Formula, Space group, Functional, Remark, Result
Zr(0001) on top of LaPO4(001) (monazite structure), -, ML-r2SCAN+rVV10, this method failed a lab check, adhesion work (no more than twice the surface energy of the metal) 1.44 J/m²
Sb3AsS3, P2_1/m, ML-r2SCAN+rVV10 shifted to the HSE06 gap, -, ideal solar conversion efficiency of a 0.5 micron thick PV cell without phonon-assisted absorption 10.9 %